ML-r²SCAN, quasi-harmonic to first order predicts that Pd₁₆Ge₃ in C2/c, no. 15 has an average linear CTE at room temperature (r2SCAN) of 13.0 ppm/K.
ML-r²SCAN, quasi-harmonic to first order gives TbRe₆As₄ in P6̄m2, no. 187 an average linear CTE at room temperature (r2SCAN) of 6.7 ppm/K.
ML-r²SCAN, quasi-harmonic to first order predicts that RbV3Pd8 in P21/m has an average linear CTE at room temperature (r2SCAN) of 15.4 ppm/K.
ML-DFT (r2SCAN) predicts that C15H15NO4 in P-1 has an average linear thermal expansion coefficient at room temperature of 21.5 ppm/K.
ML-r²SCAN, quasi-harmonic to first order predicts that Sm₂GaFe₄Ge₂Mo in C2, no. 5 has an average linear CTE at room temperature (r2SCAN) of 10.5 ppm/K.
ML-r²SCAN, quasi-harmonic to first order gives Ca₅Si₂N₆ in C2/c, no. 15 an average linear CTE at room temperature (r2SCAN) of 9.8 ppm/K.
ML-r²SCAN, quasi-harmonic to first order gives Sr₂InGaN in P2₁/m, no. 11 an average linear CTE at room temperature (r2SCAN) of 14.5 ppm/K.
ML-r²SCAN+rVV10, quasi-harmonic to first order predicts that Sn₅Sb₁₀Te₂Se₂ in P3̄m1, no. 164 has an average linear CTE at room temperature (r2SCAN) of 12.9 ppm/K.
ML-r²SCAN, quasi-harmonic to first order gives CdCo₂O₄ in P4₁22, no. 91 an average linear CTE at room temperature (r2SCAN) of 6.8 ppm/K.
ML-r²SCAN, quasi-harmonic to first order gives K₂LiAlF₆ in P1̄, no. 2 an average linear CTE at room temperature (r2SCAN) of 28.1 ppm/K.
ML-DFT (r2SCAN) gives Mn3AlC2 in P1 an average linear thermal expansion coefficient at room temperature of 9.6 ppm/K.
ML-r²SCAN, quasi-harmonic to first order predicts that CrNi2Pd6 in P4/nmm has an average linear CTE at room temperature (r2SCAN) of 12.6 ppm/K.
ML-r²SCAN, quasi-harmonic to first order gives TaWCo₆ in P6̄m2, no. 187 an average linear CTE at room temperature (r2SCAN) of 8.7 ppm/K.
ML-r²SCAN+rVV10, quasi-harmonic to first order gives HfTi₂S₆ in P3̄1m, no. 162 an average linear CTE at room temperature (r2SCAN) of 16.6 ppm/K.
ML-r²SCAN, quasi-harmonic to first order gives orthorhombic perovskite NdGaO₃ an average linear CTE at room temperature (r2SCAN) of 8.3 ppm/K.
ML-r²SCAN, quasi-harmonic to first order predicts that Al6VTe2O17 in C2/c has an average linear CTE at room temperature (r2SCAN) of 4.9 ppm/K.
ML-DFT (r2SCAN) gives ZrTa₆Ga₃Ge₇C₉ in Immm, no. 71 an average linear thermal expansion coefficient at room temperature of 7.4 ppm/K.
ML-r²SCAN, quasi-harmonic to first order predicts that Hg₂GeO₄ in Fddd, no. 70 has an average linear CTE at room temperature (r2SCAN) of 9.4 ppm/K.
ML-DFT (r2SCAN) predicts that Ba2Sr4Ni3Pd3 in P-3m1 has an average linear thermal expansion coefficient at room temperature of 16.5 ppm/K.
ML-r²SCAN, quasi-harmonic to first order gives La₂Fe₃Sn₅ in P2, no. 3 an average linear CTE at room temperature (r2SCAN) of 15.1 ppm/K.
ML-DFT (r2SCAN) predicts that FeCoPd in P6mm has an average linear thermal expansion coefficient at room temperature of 12.4 ppm/K.
ML-DFT (r2SCAN) predicts that LiAlN₂ in Pna2₁, no. 33 has an average linear thermal expansion coefficient at room temperature of 7.5 ppm/K.
ML-r²SCAN, quasi-harmonic to first order predicts that Ga2Cu2Ni35Pd3 in R-3m has an average linear CTE at room temperature (r2SCAN) of 11.7 ppm/K.
ML-DFT (r2SCAN) predicts that Hf₂Se in P6₃/mmc, no. 194 has an average linear thermal expansion coefficient at room temperature of 7.4 ppm/K.